Estimated by a model fitted to DFT

Bi$_2$TeO$_6$ (010) on a Bi$_2$OS$_2$ (001) substrate; ML-predicted r2SCAN+rVV10; work of separation: 0.77 J/m²
Bi$_2$O$_3$ ($\bar{1}$01)/TiN (001) interface; ML-predicted r2SCAN+rVV10 (remark: this method failed a lab check: a work of adhesion's change between two substrates); work of separation: 1.26 J/m²